SnAuCa4K2Sb2 in I4/mmm by ML-r2SCAN+rVV10 → interband ε2 (0.5 eV) 3.17
CuMg5 in Cm by ML-r²SCAN → rms Fermi velocity 10.0 ×10⁵ m/s
P4Ir2Se in R-3m by ML-r2SCAN+rVV10 → permittivity at 633 nm (ε1) 6.8
MgCa2Br6 in C2/m by ML-r2SCAN+SOC → r2SCAN gap with the coupling 4.84 eV
I4/mcm Ir3Si(101) on I41/a HfGeO4(001) by ML-r2SCAN+rVV10 with HSE06 band edges (remark: this method failed a lab check) → hole barrier 4.12 eV
LiMgN in F-43m by ML-r2SCANh → net magnetic moment 0.000 μB/atom
Ge18H10Sr4 in C2/c by ML-r2SCAN+rVV10 → distance to the next conduction band 0.07 eV
ordered Er2Hf0.125Zr0.875Mo in P2/m by ML-r²SCAN → mean interband ε2 from 800 to 2500 nm 43.3